Output of a DFT surrogate for materials that may not exist.

Q: What does ML-r2SCAN+rVV10 give for RbSmO2 (0001) deposited on barium orthovanadate (01-12) (remark: this method failed a lab check)?
A: The interface separation energy is 0.3 J/m².

Task: estimate the ML-r2SCAN+rVV10 result for gallium arsenide (111)B deposited on indium(I) iodide (001), fit 3 (remark: this method failed a lab check).
Answer: interface separation energy 0.6 J/m²